Read every value below as a machine-learned estimate of what the stated method would give, not as a calculation or measurement. Some random noise has been added.

For reference, the surrogate DFT-HSE06 binding energy for neutral pair from neutral constituents (isolated defects minus complex) for an interstitial nickel atom complexed with an interstitial vanadium atom in diamond-cubic Ge is 1.0 eV.
Note on a vacancy–Pd defect pair (VGa–PdIn) in CuAu-type In0.5Ga0.5As (ordered alloy): binding energy (positive if they attract) (between neutral defects) with surrogate DFT-HSE06 is 0.2 eV.
Surrogate r²SCAN+rVV10 | the silver(111)/lanthanum oxybromide (001) (matlockite type) stack with 5.8e14 B atoms per square centimetre between the layers (remark: this method failed a lab check: a work of adhesion's change between two substrates) | relaxed work of separation | about 0.2 J/m²
This section concerns ruthenium aluminide (110) in contact with yttrium orthoaluminate (100) (orthorhombic perovskite type) across an interface containing 5.3 Mn atoms per square nanometre (remark: not checked against measurements), whose relaxed work of separation (impurity left on the energetically preferred surface) in surrogate DFT-r2SCAN is 1.6 J/m².
If you need the interstitial trapping energy for germanium containing the Li interstitial attached to a monovacancy with three Sb substituted in its first shell (remark: all defects neutral), surrogate DFT-HSE06 gives 1.3 eV.
For the best-site segregation energy for the Mo interstitial placed at the Ca5Ge3 (relaxed from COD 1525750)-on-silicon(100) interface (remark: an idealized interface), the surrogate DFT-r2SCAN value is -1.34 eV.
According to surrogate DFT-HSE06, the binding energy (positive means attraction) for neutral defects for the complex formed by substitutional P on the O site and substitutional H on the O site in sinoite (N2OSi2) equals 0.57 eV.
In the surrogate DFT-HSE06 description of the phosphorus–vacancy complex (PSi–VO) in zircon (ZrSiO4), the binding energy for neutral pair from neutral constituents (energy released on pairing) is about 1.5 eV.
Our surrogate r²SCAN+rVV10 estimate of the relaxed interfacial work of separation for zinc oxide (10-10) (wurtzite type) coated with tin(100), with Cr at 1.00 monolayer coverage at the boundary (remark: this method failed a lab check: a work of adhesion's change between two substrates) is about 2.3 J/m².
The surrogate DFT-r2SCAN dopant segregation energy (best interface site relative to the semiconductor interior, negative if the interface is preferred) for an interface between lutetium (hcp) and silicon(111) containing interstitial Nb (remark: an idealized interface) is -2.9 eV.
This section concerns the YNi (relaxed from COD 2106095)/silicon(100) interface with a single Hf interstitial (remark: an idealized interface), whose bulk-to-interface transfer energy (dopant energy at the best interface site minus that in the semiconductor) in surrogate DFT-r2SCAN is -3.4 eV.
If surrogate DFT-r2SCAN is used for Bi substituting for Ge at the interface of Hf5Ge3 (Mn5Si3 type) on germanium(111) (remark: an idealized interface), the resulting bulk-to-interface transfer energy (dopant energy at the best interface site minus that in the semiconductor) is -1.3 eV.
